ML-r2SCAN meta-GGA predicts that ScTa$_4$B$_6$ in No. 65 has a cohesive energy of 7.54 eV atom⁻¹.